Formula  Symmetry  Functional  Remark  Result
cubic GeTe(100)/rhombohedral CdCN2(01-12)  -  ML-r²SCAN+rVV10 with HSE06 band edges  -  ΔEv (GeTe relative to CdCN2) 1.6 eV
NaTl2ScCl6  P2_1/c, No. 14  ML-r²SCAN+rVV10  -  enthalpy of formation -2.0 eV atom⁻¹
P63mc MoN(10-10) on Pnnm PtO2(010)  -  ML-r²SCAN+rVV10 with HSE06 band edges  this method failed a lab check  Schottky barrier height for electrons 0.9 eV
Ca2Au  P-62m, No. 189  ML-r2SCAN meta-GGA  -  estimated electronic band gap 0.0 eV
Ni2Si/AlGaN2(0001)  -  ML-r²SCAN with HSE06 band edges  this method failed a lab check  Schottky barrier height for electrons 1.9 eV
monolayer SnS2 contacted by Sb(0001)  -  ML-r²SCAN+rVV10  -  unrelaxed W_sep 0.3 J/m2
Al0.125Ga0.875N/Mg0.125Zn0.875O on Cd0.125Zn0.875O(10−10)  -  ML-HSE06 with spin–orbit coupling  this method failed a lab check  ΔEc (Mg0.125Zn0.875O relative to Al0.125Ga0.875N) -0.2 eV
MgAu/Si(100), with Mg segregated at the interface  -  ML-r²SCAN with HSE06 band edges  this method failed a lab check  Schottky barrier height for electrons 0.5 eV
Pb2B2Se5  P1, No. 1  ML-r2SCAN meta-GGA  -  electron band mass 0.6 m0
amorphous SiO2/HfO2 with an oxide layer of 75% Be and 25% La  -  ML-r2SCAN meta-GGA  a learned potential made the glass; this method failed a lab check; the HfO2 is largely crystalline  gate threshold voltage shift -0.17 V
β-Al1.5In0.5O3/β-Al0.75Ga1.25O3 interface on a (001) β-Al0.25Ga1.75O3 substrate  -  an ML model of a dielectric-dependent hybrid with spin–orbit coupling  this method failed a lab check  ΔEv (β-Al1.5In0.5O3 relative to β-Al0.75Ga1.25O3) -0.2 eV
amorphous Hf0.48Te0.31Nb0.12Si0.09O2.06  -  ML-r²SCAN with HSE06's shift  a learned potential made the glass; this method failed a lab check  estimated optical gap E_opt from Tauc extrapolation 4.0 eV